Output of a DFT surrogate for materials that may not exist (not simulated directly).

amorphous Al62Ba38 oxynitride with 31% N by ML-r²SCAN+rVV10 (remark: a learned potential made the glass) → ΔE_form -2.55 eV per atom
amorphous As26Ge27S47 by ML-r²SCAN+rVV10 (remark: a learned potential made the glass) → ΔE_form -0.14 eV per atom
glassy La<sub>0.39</sub>Hf<sub>0.33</sub>Zr<sub>0.28</sub>O<sub>x</sub>N<sub>y</sub> (N/(N+O) = 0.1) by ML-r²SCAN+rVV10 (remark: a learned potential made the glass) → ΔE_form -3.52 eV per atom
amorphous Hf87Pd13 oxide by ML-r²SCAN+rVV10 (remark: a learned potential made the glass) → ΔE_form -3.42 eV per atom
amorphous 67.7SiO2–28.1BaO–4.2B2O3 (mol%) by ML-r²SCAN+rVV10 (remark: a learned potential made the glass) → ΔE_form -3.06 eV per atom
amorphous 26.1Nb2O5–43.7GeO2–14.8Y2O3–15.5ZnO (mol%) by ML-r²SCAN+rVV10 (remark: a learned potential made the glass) → ΔE_form -2.63 eV per atom
amorphous Si41Mg39B20 oxynitride with 29% N by ML-r²SCAN+rVV10 (remark: a learned potential made the glass) → ΔE_form -2.33 eV per atom
a-Si45Sb34Se21 by ML-r²SCAN+rVV10 (remark: a learned potential made the glass) → ΔE_form 0.04 eV per atom
a-As23Ge41Se23Te13 by ML-r²SCAN+rVV10 (remark: a learned potential made the glass) → ΔE_form 0.00 eV per atom
amorphous B67Pb33 oxide by ML-r²SCAN+rVV10 (remark: a learned potential made the glass) → ΔE_form -2.20 eV per atom
Fe72Zn12P10Co6 metallic glass by ML-r2SCAN (remark: a learned potential made the glass) → ΔE_form 0.00 eV per atom
amorphous Ta26As14Se29Te31 by ML-r²SCAN+rVV10 (remark: a learned potential made the glass) → ΔE_form -0.41 eV per atom
a-Pt65Zr24H11 (2.041 g/cc) by ML-r²SCAN+rVV10 (remark: a learned potential made the glass) → ΔE_form -0.90 eV per atom
amorphous 88.3ZrO2–11.7Ta2O5 (mol%) by ML-r²SCAN+rVV10 (remark: a learned potential made the glass) → ΔE_form -3.53 eV per atom
a-W0.87Zr0.13O1.405N0.977 by ML-r²SCAN+rVV10 (remark: a learned potential made the glass) → ΔE_form -1.69 eV per atom
amorphous 68.9Ta2O5–19.8Al2O3–11.3PbO (mol%) by ML-r²SCAN+rVV10 (remark: a learned potential made the glass) → ΔE_form -3.00 eV per atom